Estimated by a model fitted to DFT

crystal, theory, remark, result
Nb5Se4(110)/Rh2P(111), estimated r2SCAN+rVV10, -, ideal work of separation (W_sep) 1.68 J m⁻²
CoAl(110) on C-ended Ti3AlC(001) (antiperovskite structure), estimated r2SCAN+rVV10, "this method has passed no lab check, and failed one on pairs that react", separation work 3.43 J m⁻²
NiGe(001)/Hf(0001), estimated r2SCAN+rVV10, -, ideal work of separation (W_sep) 4.09 J m⁻²
Ni3Si(100)/BiOCl(001), estimated r2SCAN+rVV10, this method failed a lab check: work of separation, ideal work of separation (W_sep) 0.94 J m⁻²
Ag3Sn(001)/Pt2Si(101), estimated r2SCAN+rVV10, -, ideal work of separation (W_sep) 2.06 J m⁻²
CaAg(001)/VB(010), estimated r2SCAN+rVV10, -, ideal work of separation (W_sep) 2.19 J m⁻²
LiBr(110)/MnTiO3(01-12), estimated r2SCAN+rVV10, -, ideal work of separation (W_sep) 0.65 J m⁻²
V(111)/Rb2PbCl6(111), estimated r2SCAN+rVV10, this method failed a lab check: work of separation, ideal work of separation (W_sep) 2.86 J m⁻²
Nb2Se3(10-1)/Ti5Se4(100), estimated r2SCAN+rVV10, -, ideal work of separation (W_sep) 0.76 J m⁻²
P21 HfZrO4(001) [ferroelectric hafnia (100)] on Fm-3m PbF2(110), estimated r2SCAN+rVV10, -, ideal work of separation (W_sep) 0.78 J m⁻²
rock-salt NbN(100)/cubic ZnS(100), estimated r2SCAN+rVV10, this method failed a lab check: work of separation, ideal work of separation (W_sep) 0.9 J m⁻²
Fm-3m NaCl(100) on I-42d MgGeP2(001), estimated r2SCAN+rVV10, -, ideal work of separation (W_sep) 0.45 J m⁻²